Machine-learning estimates, not calculations

We ran surrogate hybrid DFT (HSE06) on F_Te-V_Te in CdTe (cadmium telluride) and found that its association energy for F_Te^{+} + V_Te^{0} → (F_Te–V_Te)^{+} (positive if bound) is 0.51 eV.
When Cl on Si's site next to interstitial N in 4H-SiC (P63mc) is calculated with ML-estimated hybrid DFT (HSE06) (remark: shallow levels aren't counted), the (2+/+) defect level above the top of the valence band is 1.12 eV.